{"compound": "SrMn2As2", "space_group": "I4/mmm, tetragonal", "method": "ML-r2SCAN and HSE06", "static dielectric constant": 21.8}
{"compound": "FeNbO2F4", "space_group": "Cmmm, orthorhombic", "method": "ML-r2SCAN+U+rVV10 and HSE06", "static dielectric constant": 27.4}
{"compound": "Ti3CoAgRhF15", "space_group": "P-1", "method": "ML-r2SCAN+U and HSE06", "static dielectric constant": 7.5}
{"compound": "Mn3TiO8", "space_group": "P63mc", "method": "ML-r2SCAN+U and HSE06", "static dielectric constant": 17.5}
{"compound": "K2Cr3Cl2F6", "space_group": "P21/c", "method": "ML-r2SCAN+U and HSE06", "static dielectric constant": 7.3}
{"compound": "Sr4EuNbO8", "space_group": "P21/c", "method": "ML-r2SCAN meta-GGA", "static dielectric constant": 24.1}
{"compound": "V4NiNCl12", "space_group": "Fdd2, orthorhombic", "method": "ML-r2SCAN+U+rVV10 and HSE06", "static dielectric constant": 6.27}
{"compound": "orthorhombic NdCrO3", "method": "ML-r2SCAN+U and HSE06", "static dielectric constant": 17.3}
{"compound": "LuI3", "space_group": "R-3, rhombohedral", "method": "ML-r2SCAN+D4", "static dielectric constant": 7.0}
{"compound": "HgAs2S4", "space_group": "P1", "method": "ML-r2SCANh", "static dielectric constant": 15.7}
{"compound": "NaBe4SbS7", "space_group": "P63mc, hexagonal", "method": "ML-r2SCAN meta-GGA", "static dielectric constant": 11.2}
{"compound": "FrLuSe2", "space_group": "R-3m, rhombohedral", "method": "ML-r2SCAN meta-GGA", "static dielectric constant": 12.5}
{"compound": "Li2BaSiS4", "space_group": "I-42m, tetragonal", "method": "ML-r2SCANh", "static dielectric constant": 8.6}
{"compound": "ZnZrTiO5", "space_group": "P212121", "method": "ML-r2SCAN and HSE06", "static dielectric constant": 24.9}
{"compound": "RbMgCl3", "space_group": "R-3", "method": "ML-r2SCAN meta-GGA", "static dielectric constant": 6.24}
{"compound": "H4C3N2O", "space_group": "C2/c, monoclinic", "method": "ML-r2SCAN, with HSE06's ε∞", "static dielectric constant": 3.98}
{"compound": "HoLuAsPS8", "space_group": "I41/acd", "method": "ML-r2SCAN and r2SCAN+rVV10", "static dielectric constant": 11.9}
{"compound": "Sr2Y14Be14O39", "space_group": "Pnnm, orthorhombic", "method": "ML-r2SCAN meta-GGA", "static dielectric constant": 15.9}
{"compound": "BaB4Se7", "space_group": "C2, monoclinic", "method": "ML-r2SCAN meta-GGA", "static dielectric constant": 10.5}
{"compound": "K3PS4", "space_group": "Pnma, orthorhombic", "method": "ML-r2SCAN and r2SCAN+rVV10", "static dielectric constant": 7.1}
{"compound": "CaSb4S7", "space_group": "P-3m1, trigonal", "method": "ML-r2SCAN and r2SCAN+rVV10", "static dielectric constant": 104}
{"compound": "CsCaCl3F18", "space_group": "P3, trigonal", "method": "ML-r2SCAN and HSE06", "static dielectric constant": 5.93}
{"compound": "Sr2La2O5", "space_group": "P-3m1, trigonal", "method": "ML-r2SCAN+U, with HSE06's ε∞", "static dielectric constant": 23.5}
{"compound": "Sr4Co2Ge4S7O7", "space_group": "P-1, triclinic", "method": "ML-r2SCAN+U and HSE06", "static dielectric constant": 10.1}
{"compound": "CsTlMnCl4", "space_group": "P4/nmm, tetragonal", "method": "ML-r2SCAN+U and HSE06", "static dielectric constant": 10.7}
{"compound": "Ca2TeO5", "space_group": "C2/c, monoclinic", "method": "ML-r2SCAN meta-GGA", "static dielectric constant": 11.4}
{"compound": "PdTeCl6", "space_group": "R-3, rhombohedral", "method": "ML-r2SCAN meta-GGA", "static dielectric constant": 13.4}
{"compound": "BaYSb2IF20", "space_group": "P-1, triclinic", "method": "ML-r2SCAN and r2SCAN+rVV10", "static dielectric constant": 6.8}
{"compound": "Sr3TeS2", "space_group": "P-3m1, trigonal", "method": "ML-r2SCAN and r2SCAN+rVV10", "static dielectric constant": 10.6}
{"compound": "Sr2HfTiN4", "space_group": "P4mm, tetragonal", "method": "ML-r2SCAN meta-GGA", "static dielectric constant": 26.8}
{"compound": "Gd2WO6", "space_group": "P212121, orthorhombic", "method": "ML-r2SCAN meta-GGA", "static dielectric constant": 19.8}
{"compound": "K2In2Sn4P2O13", "space_group": "P-1, triclinic", "method": "ML-r2SCAN+U and HSE06", "static dielectric constant": 11.7}